Machine-learning estimates, not calculations

At the surrogate r2SCAN+rVV10 level, cubic TiNiSn(110) on a trigonal CuScS2(11-20) substrate shows an interfacial work of separation of 1.69 J m-2.
At the surrogate r2SCAN+rVV10 level, Cmc21 Bi2SiO5(100) on P63mc GaN(11-20) shows an interfacial work of separation of 2.67 J m-2.